These calculated values have been blurred a little, so none is exact

A Sc_Hf substitution beside substitutional F on the O sublattice in polar orthorhombic HfO2 (Pca21) was studied in approximate HSE06, where its binding energy of the -2 complex equals 0.39 eV.

Within approximate HSE06, a complex of Si substituting for Ga and the C_Ga substitutional defect at nearest-neighbour separation in wurtzite GaN is found to have a transition level above valence band (+2/+1) of 1.75 eV.

Ni(i) in charge state +1 in CdTe (F-43m) (zinc-blende, unpaired electrons: 1) was studied in approximate r2SCAN (remark: The search reached its limit of time before it had tried every likely hop, so a lower path is likelier than usual), where its hopping barrier for long-range diffusion (in all three dimensions) equals 0.57 eV.

The nearest-neighbour configuration of one C atom in place of a host O atom and C at a site normally held by O in corundum (Al2O3) was studied in approximate HSE06 (remark: a level of C_O–C_O may be missing), where its energy released by the reaction C_O(-1) + C_O(0) → C_O–C_O(-1) equals 2.88 eV.

Ga on the As site next to substitutional S on the As sublattice in zinc-blende GaAs (F-43m) was studied in approximate HSE06, where its binding energy in the neutral charge state equals 1.33 eV.

Within approximate HSE06, a nearest-neighbor pair of Ta at a W site and N on the S site in tungstenite (WS2) (P63/mmc) is found to have a binding energy associated with N_S(-1) + Ta_W(-1) → N_S–Ta_W(-2) of -0.8 eV.

The 1NN complex of substitutional W on the Hf site with Al at a site normally held by Hf in HfZrO4 (Pc) (an ordered alloy) was studied in approximate HSE06, where its transition level above valence band (+1/0) equals 3.18 eV.

Within approximate r2SCAN, C_O bound to a nearest-neighbour O vacancy, q = 0 in ZrSiO4 (I41/amd) (zircon-type) (remark: In r2SCAN a form with the empty site further from the guest, or the host further rearranged, lies up to 0.8 eV below the lowest compact form) is found to have a migration barrier (along [1 0 0]) of 1.15 eV.

Within approximate HSE06, Zn occupying one Si site with an interstitial F atom as its nearest neighbour in silicon is found to have a transition level above valence band (0/-1) of 0.43 eV.

Within approximate HSE06, a vacancy on the oxygen site paired with the silicon vacancy in α-quartz SiO2 (remark: v_O–v_Si(-2) may not be converged; v_O–v_Si(-4) may not be converged) is found to have a -2/-4 thermodynamic level (from VBM) of 7.69 eV.

Within approximate HSE06, one P atom in place of a host S atom and the W_Mo substitutional defect side by side in molybdenite (MoS2) (P63/mmc) is found to have a complex binding energy with E_F at the valence band's top of -0.22 eV.

Within approximate HSE06, the nearest-neighbour configuration of Ti at a site normally held by Al and a single Ge atom replacing Al in wurtzite AlN (P63mc) is found to have a position of the +1/-1 level above the VBM of 4.67 eV.

Mo atom at an interstitial site [+2] in LiTaO3 (R3c) (rhombohedral, unpaired electrons: 2) was studied in approximate r2SCAN, where its migration energy (in all three dimensions) equals 2.68 eV.

The N_O-S_O complex in β-Ga2O3 was studied in approximate HSE06, where its (+3/+1) level measured from the valence band maximum equals 1.65 eV.

Within approximate r2SCAN, Ge hopping via vacancies in Pt (Fm-3m) (fcc, on Pt's site, paired with a vacancy of Pt) is found to have a migration energy (in all three dimensions) of 1.21 eV.

Diffusing Mg interstitials in the +2 charge state in zinc-blende InP was studied in approximate HSE06, where its migration barrier (in all three dimensions) equals 0.96 eV.

Molybdenum at a tungsten site next to the tungsten vacancy in bulk 2H-WSe2 was studied in approximate HSE06, where its energy of the 0/-1 transition above the valence band top equals 0.04 eV.

Within approximate HSE06, Ta(i)(+5) in monoclinic ZrO2 (remark: The lowest form's or the saddle's largest moves, in the smaller cell and then in HSE06, add up to over 0.8 Å, so HSE06's value is less sure) is found to have a diffusion barrier (along [1 0 1]) of 1.71 eV.

Within approximate HSE06, the Li_Mg-Ti_Mg pair in MgO (Fm-3m) is found to have an equilibrium binding energy at mid-gap of 0.62 eV.

Vanadium (V, which isn't a vacancy) on Si's site in 4H-SiC (P63mc) was studied in approximate HSE06 hybrid DFT, where its (+1/0) donor level above the valence band equals 1.16 eV.

Mg on Zn's site next to a vacancy of In in InGaZnO4 (P2/m) (an ordered alloy) was studied in approximate HSE06 (remark: the host may rearrange around Mg_Zn–v_In(0); Mg_Zn–v_In can rearrange into a lower defect; the host may rearrange around v_In(0)), where its binding energy with pair and constituents neutral equals 0.03 eV.

Within approximate HSE06, the first-neighbour pair formed by Te on the P sublattice and the V_P defect in 3C-GaP (remark: Te_P–v_P can rearrange into a lower defect; v_P can rearrange into a lower defect) is found to have a fixed-charge binding energy (q = +2) of 0.15 eV.

Within approximate HSE06, an O_N substitution in bulk hexagonal BN is found to have a transition level for 0/-1 relative to the VBM of 5.52 eV.

A nearest-neighbor pair of a Mo atom occupying an In site and Hf in place of one In atom in cubic In2O3 was studied in approximate HSE06, where its ε(+3/+2) − E_V equals 1.98 eV.

Sb migration by the interstitial mechanism in C (Fd-3m) (diamond-cubic, charge +1, unpaired electrons: 2) was studied in approximate HSE06 (remark: The final single points moved r2SCAN's barrier by +0.16 eV, so it depends on the k-points, or on which electronic state a run finds; If the spin changes on the way, to 0 unpaired electrons, the barrier in r2SCAN could be as low as 5.20 eV; If the spin changes on the way, to 0 unpaired electrons, the barrier in HSE06 could be as low as 5.27 eV), where its migration barrier (in all three dimensions) equals 5.94 eV.

A complex of F at an interstitial site and an interstitial O atom at nearest-neighbour separation in SiGe, ordered as zinc blende (the real alloy is random) was studied in approximate HSE06 (remark: F_i can rearrange into a lower defect), where its binding energy (positive if they attract) (between neutral defects) equals 0.84 eV.

Migration of interstitial N in Cu2O (Pn-3m) (cuprite, charge -1) was studied in approximate r2SCAN (remark: At the lowest form the closed shell isn't the lowest electronic state; In HSE06 the form with 2 unpaired electrons is 0.26 eV lower, and its own barrier is 1.32 eV), where its activation energy for migration (in all three dimensions) equals 1.28 eV.

Within approximate HSE06, substitutional Sn on the In sublattice beside C in place of one As atom in In0.5Ga0.5As, with In and Ga in alternate (001) planes (the real alloy is mostly random) is found to have a binding energy at E_F = the conduction band's bottom of 0.31 eV.

Within approximate HSE06, the Si_Y-V_O complex in cubic Y2O3 (Ia-3) is found to have a binding energy with pair and constituents neutral of 0.89 eV.

The 1NN complex of Sr occupying one La site with a vacant La site in hexagonal La2O3 (P-3m1) was studied in approximate HSE06 (remark: the host may rearrange around Sr_La–v_La(-2)), where its E(-2/-4) − E_VBM equals 1.39 eV.

An extra, interstitial oxygen atom in β-Si3N4 (P63/m) was studied in approximate HSE06 (remark: the host may rearrange around O_i(-2)), where its 0/-2 thermodynamic level below the CBM equals 3.81 eV.

Within approximate HSE06, the N_O-Si_Ge complex in alpha-quartz GeO2 is found to have an energy gain upon N_O(0) + Si_Ge(0) → N_O–Si_Ge(0) of -0.17 eV.